# Properties predicted by machine learning for known or invented materials

When the β-In0.5Al1.5O3/β-Ga0.5Al1.5O3 heterojunction on β-Ga2O3(010) is calculated with an ML model of a dielectric-dependent hybrid with spin–orbit coupling (remark: this method failed a lab check), the conduction band step from β-Al1.5In0.5O3 to β-Al1.5Ga0.5O3 is 0.66 eV.
We ran an ML model of a dielectric-dependent hybrid with spin–orbit coupling on the PbGe0.75Zr0.25O3/SrSn0.75Hf0.25O3 heterojunction on Sr0.5Pb0.5SnO3(001) (remark: this method failed a lab check) and found that its conduction band step from PbZr0.25Ge0.75O3 to SrHf0.25Sn0.75O3 is 1.01 eV.
We ran an ML model of a dielectric-dependent hybrid with spin–orbit coupling on the La0.5Bi0.5Sc0.75In0.25O3/PbTi0.5Hf0.5O3 heterojunction on AgNbO3(001) (remark: this method failed a lab check) and found that its conduction band step from La0.5Bi0.5Sc0.75In0.25O3 to PbHf0.5Ti0.5O3 is -0.57 eV.
When the SrSnO3/PbTi0.5Sn0.5O3 heterojunction on CaHf0.25Sn0.75O3(001) is calculated with an ML model of a dielectric-dependent hybrid with spin–orbit coupling (remark: this method failed a lab check), the conduction band step from SrSnO3 to PbSn0.5Ti0.5O3 is 0.13 eV.
We ran an ML model of a dielectric-dependent hybrid with spin–orbit coupling on Sr0.5Pb0.5TiO3/BaSnO3 on GdScO3(001) (remark: this method failed a lab check) and found that its conduction band step from Sr0.5Pb0.5TiO3 to BaSnO3 is -0.57 eV.
When the Ba0.5Sr0.5Hf0.5Ti0.5O3/NaSbO3 heterojunction on SrTiO3(001) is calculated with an ML model of a dielectric-dependent hybrid with spin–orbit coupling (remark: this method failed a lab check), the conduction band step from Ba0.5Sr0.5Hf0.5Ti0.5O3 to NaSbO3 is -1.94 eV.
When the LaLuO3/Ba0.5Pb0.5Hf0.75Ge0.25O3 heterojunction on LaInO3(001) is calculated with an ML model of a dielectric-dependent hybrid with spin–orbit coupling (remark: this method failed a lab check), the conduction band step from LaLuO3 to Ba0.5Pb0.5Hf0.75Ge0.25O3 is -2.30 eV.
We ran an ML model of a dielectric-dependent hybrid with spin–orbit coupling on the KTaO3/SrSn0.5Zr0.5O3 heterojunction on SrSnO3(001) (remark: this method failed a lab check) and found that its conduction band step from KTaO3 to SrZr0.5Sn0.5O3 is 2.58 eV.
When the PbZrO3/KTaO3 heterojunction on PbSnO3(001) is calculated with an ML model of a dielectric-dependent hybrid with spin–orbit coupling (remark: this method failed a lab check), the conduction band step from PbZrO3 to KTaO3 is -0.62 eV.
We ran an ML model of a dielectric-dependent hybrid with spin–orbit coupling on the Y0.5La0.5ScO3/Ag0.5K0.5SbO3 heterojunction on SrTiO3(001) (remark: this method failed a lab check) and found that its conduction band step from La0.5Y0.5ScO3 to K0.5Ag0.5SbO3 is -4.04 eV.
When the SrHf0.25Zr0.75O3/PbHfO3 heterojunction on BaSnO3(001) is calculated with an ML model of a dielectric-dependent hybrid with spin–orbit coupling (remark: this method failed a lab check), the conduction band step from SrZr0.75Hf0.25O3 to PbHfO3 is -1.27 eV.
When the β-Al0.5In0.25Ga1.25O3/β-In0.5Al0.5GaO3 heterojunction on β-AlGaO3(−201) is calculated with an ML model of a dielectric-dependent hybrid with spin–orbit coupling (remark: this method failed a lab check), the conduction band step from β-Al0.5In0.25Ga1.25O3 to β-Al0.5In0.5GaO3 is -0.22 eV.
When the BiScO3/LaSc0.5Al0.5O3 heterojunction on AgNbO3(001) is calculated with an ML model of a dielectric-dependent hybrid with spin–orbit coupling (remark: this method failed a lab check), the conduction band step from BiScO3 to LaAl0.5Sc0.5O3 is 1.79 eV.
When the BaSn0.25Zr0.75O3/La0.5Bi0.5Sc0.5In0.5O3 heterojunction on KTaO3(001) is calculated with an ML model of a dielectric-dependent hybrid with spin–orbit coupling (remark: this method failed a lab check), the conduction band step from BaZr0.75Sn0.25O3 to La0.5Bi0.5Sc0.5In0.5O3 is -0.43 eV.
When SrZrO3/Ba0.5Pb0.5Hf0.75Sn0.25O3 on NdInO3(001) is calculated with an ML model of a dielectric-dependent hybrid with spin–orbit coupling (remark: this method failed a lab check), the conduction band step from SrZrO3 to Ba0.5Pb0.5Hf0.75Sn0.25O3 is -0.71 eV.
When the Y0.5Bi0.5Al0.25In0.75O3/Pb0.5Ba0.5TiO3 heterojunction on SrTiO3(001) is calculated with an ML model of a dielectric-dependent hybrid with spin–orbit coupling (remark: this method failed a lab check), the conduction band step from Y0.5Bi0.5Al0.25In0.75O3 to Ba0.5Pb0.5TiO3 is -1.63 eV.